Compound; Symmetry; Method; Ordinary refractive index at 589 nm
SrPSbO6; P-31c; ML-r²SCAN+U shifted to the HSE06 gap; 1.8